{"compound": "Mg2Sc4AlB18Rh2", "space_group": "P6/mmm, no. 191", "method": "ML-r2SCAN", "compression modulus [GPa]": 201}
{"compound": "Ba2Ag2ZrTe5", "space_group": "C2/m, no. 12", "method": "ML-r2SCAN", "compression modulus [GPa]": 37}
{"compound": "Tl3AuF6", "space_group": "R-3, no. 148", "method": "ML-r2SCAN+U", "compression modulus [GPa]": 29}
{"compound": "ordered PdAl0.5In0.5", "space_group": "P4/mmm, no. 123", "method": "ML-r2SCAN", "compression modulus [GPa]": 147}